Estimated by a model fitted to DFT

1. cubic ScSb(100) grown on hexagonal Cd(0001): surrogate r²SCAN+rVV10 separation work 0.8 J/m^2
2. Pmn21 Ag3PS4(100) on I4/mmm Ca4Bi2O(001): surrogate r²SCAN+rVV10 separation work 0.8 J/m^2